Estimates from a network trained on simulations for materials that may not exist (not calculations).

* amorphous SiO₂/HfO₂ with a mixed-oxide dipole layer (75% Ga, 25% Ba): ML-r2SCAN meta-GGA (remark: a learned potential made the glass; this method failed a lab check; the HfO2 is largely crystalline) shift in threshold voltage -0.409 V
* amorphous SiO₂/HfO₂ with a mixed-oxide dipole layer (75% In, 25% Y): ML-r2SCAN meta-GGA (remark: a learned potential made the glass; this method failed a lab check; the HfO2 is largely crystalline) shift in threshold voltage -0.210 V
* amorphous SiO₂–HfO₂ dielectric stack incorporating an interlayer of tin oxide: ML-r2SCAN meta-GGA (remark: a learned potential made the glass; this method failed a lab check; the HfO2 is largely crystalline) shift in threshold voltage -0.016 V
* amorphous SiO2/HfO2 with an oxide layer of 50% P and 50% Y: ML-r2SCAN meta-GGA (remark: a learned potential made the glass; this method failed a lab check; the HfO2 is largely crystalline) shift in threshold voltage -0.332 V
* amorphous SiO₂/HfO₂ with a mixed-oxide dipole layer (75% Sc, 25% Sm): ML-r2SCAN meta-GGA (remark: a learned potential made the glass; this method failed a lab check; the HfO2 is largely crystalline) shift in threshold voltage -0.225 V
* amorphous SiO₂/HfO₂ with a mixed-oxide dipole layer (50% Mo, 50% Ge): ML-r2SCAN meta-GGA (remark: a learned potential made the glass; this method failed a lab check; the HfO2 is largely crystalline) shift in threshold voltage -0.181 V
* a-SiO₂/a-HfO₂ heterostructure with a ternary oxide interlayer of 50 cation% Dy and 50 cation% In at a cation sheet density of 3.6×10¹⁴ cm⁻²: ML-r2SCAN meta-GGA (remark: a learned potential made the glass; this method failed a lab check; the HfO2 is largely crystalline) shift in threshold voltage -0.249 V
* amorphous SiO₂/HfO₂ with a mixed-oxide dipole layer (75% Gd, 25% U): ML-r2SCAN meta-GGA (remark: a learned potential made the glass; this method failed a lab check; the HfO2 is largely crystalline) shift in threshold voltage -0.306 V
* amorphous SiO2/HfO2 with an oxide layer of 50% P and 50% Ta: ML-r2SCAN meta-GGA (remark: a learned potential made the glass; this method failed a lab check; the HfO2 is largely crystalline) shift in threshold voltage -0.416 V
* amorphous SiO₂/HfO₂ with a mixed-oxide dipole layer (50% Al, 50% Ho): ML-r2SCAN meta-GGA (remark: a learned potential made the glass; this method failed a lab check; the HfO2 is largely crystalline) shift in threshold voltage -0.152 V
* amorphous SiO₂/HfO₂ with a mixed-oxide dipole layer (75% Bi, 25% In): ML-r2SCAN meta-GGA (remark: a learned potential made the glass; this method failed a lab check; the HfO2 is largely crystalline) shift in threshold voltage -0.586 V
* amorphous SiO2/HfO2 with an oxide layer of 75% Nb and 25% Te: ML-r2SCAN meta-GGA (remark: a learned potential made the glass; this method failed a lab check; the HfO2 is largely crystalline) shift in threshold voltage -0.476 V
* amorphous SiO2/HfO2 with an oxide layer of 50% Ba and 50% La: ML-r2SCAN meta-GGA (remark: a learned potential made the glass; this method failed a lab check; the HfO2 is largely crystalline) shift in threshold voltage -1.063 V
* amorphous SiO₂/HfO₂ with a mixed-oxide dipole layer (75% Zr, 25% Ca): ML-r2SCAN meta-GGA (remark: a learned potential made the glass; this method failed a lab check; the HfO2 is largely crystalline) shift in threshold voltage -0.299 V
* amorphous SiO₂/HfO₂ with a mixed-oxide dipole layer (75% Pm, 25% Ti): ML-r2SCAN meta-GGA (remark: a learned potential made the glass; this method failed a lab check; the HfO2 is largely crystalline) shift in threshold voltage -0.407 V
* amorphous SiO₂/HfO₂ with a mixed-oxide dipole layer (75% Tc, 25% Ta): ML-r2SCAN meta-GGA (remark: a learned potential made the glass; this method failed a lab check; the HfO2 is largely crystalline) shift in threshold voltage -0.197 V
* a-SiO₂/a-HfO₂ (Ga oxide layer, 3.6×10¹⁴ cations cm⁻²): ML-r2SCAN meta-GGA (remark: a learned potential made the glass; this method failed a lab check; the HfO2 is largely crystalline) shift in threshold voltage 0.134 V
* a-SiO₂/a-HfO₂ (Tl oxide layer, 10.9×10¹⁴ cations cm⁻²): ML-r2SCAN meta-GGA (remark: a learned potential made the glass; this method failed a lab check; the HfO2 is largely crystalline) shift in threshold voltage -1.157 V
* amorphous SiO₂/HfO₂ with a mixed-oxide dipole layer (50% Cs, 50% Sc): ML-r2SCAN meta-GGA (remark: a learned potential made the glass; this method failed a lab check; the HfO2 is largely crystalline) shift in threshold voltage -1.089 V
* amorphous SiO2/HfO2 with an oxide layer of 75% B and 25% Pr: ML-r2SCAN meta-GGA (remark: a learned potential made the glass; this method failed a lab check; the HfO2 is largely crystalline) shift in threshold voltage -0.330 V
* amorphous SiO₂/HfO₂ with a mixed-oxide dipole layer (75% Ti, 25% Pb): ML-r2SCAN meta-GGA (remark: a learned potential made the glass; this method failed a lab check; the HfO2 is largely crystalline) shift in threshold voltage -0.296 V
* a-SiO₂/a-HfO₂ heterostructure with a ternary oxide interlayer of 50 cation% Sn and 50 cation% Lu at a cation sheet density of 10.9×10¹⁴ cm⁻²: ML-r2SCAN meta-GGA (remark: a learned potential made the glass; this method failed a lab check; the HfO2 is largely crystalline) shift in threshold voltage -0.130 V
* amorphous SiO2/HfO2 with an oxide layer of 75% Pm and 25% Po: ML-r2SCAN meta-GGA (remark: a learned potential made the glass; this method failed a lab check; the HfO2 is largely crystalline) shift in threshold voltage -0.757 V
* amorphous SiO₂/HfO₂ with a mixed-oxide dipole layer (50% Nb, 50% La): ML-r2SCAN meta-GGA (remark: a learned potential made the glass; this method failed a lab check; the HfO2 is largely crystalline) shift in threshold voltage -0.374 V
* amorphous SiO₂/HfO₂ with a mixed-oxide dipole layer (75% Sr, 25% Te): ML-r2SCAN meta-GGA (remark: a learned potential made the glass; this method failed a lab check; the HfO2 is largely crystalline) shift in threshold voltage -1.024 V
* amorphous SiO₂/HfO₂ with a mixed-oxide dipole layer (75% Sn, 25% Nd): ML-r2SCAN meta-GGA (remark: a learned potential made the glass; this method failed a lab check; the HfO2 is largely crystalline) shift in threshold voltage -0.168 V
* amorphous SiO₂/HfO₂ with a mixed-oxide dipole layer (75% Pr, 25% Sr): ML-r2SCAN meta-GGA (remark: a learned potential made the glass; this method failed a lab check; the HfO2 is largely crystalline) shift in threshold voltage -0.798 V
* amorphous SiO₂/HfO₂ with a mixed-oxide dipole layer (75% Sn, 25% Ge): ML-r2SCAN meta-GGA (remark: a learned potential made the glass; this method failed a lab check; the HfO2 is largely crystalline) shift in threshold voltage -0.036 V
* a-SiO₂/a-HfO₂ heterostructure with a ternary oxide interlayer of 50 cation% Ta and 50 cation% V at a cation sheet density of 10.9×10¹⁴ cm⁻²: ML-r2SCAN meta-GGA (remark: a learned potential made the glass; this method failed a lab check; the HfO2 is largely crystalline) shift in threshold voltage -0.288 V
* amorphous SiO₂/HfO₂ with a mixed-oxide dipole layer (75% Lu, 25% Mo): ML-r2SCAN meta-GGA (remark: a learned potential made the glass; this method failed a lab check; the HfO2 is largely crystalline) shift in threshold voltage -0.153 V
* amorphous SiO₂/HfO₂ with a mixed-oxide dipole layer (75% Ti, 25% W): ML-r2SCAN meta-GGA (remark: a learned potential made the glass; this method failed a lab check; the HfO2 is largely crystalline) shift in threshold voltage -0.150 V
* amorphous SiO₂/HfO₂ with a mixed-oxide dipole layer (75% La, 25% Te): ML-r2SCAN meta-GGA (remark: a learned potential made the glass; this method failed a lab check; the HfO2 is largely crystalline) shift in threshold voltage -0.617 V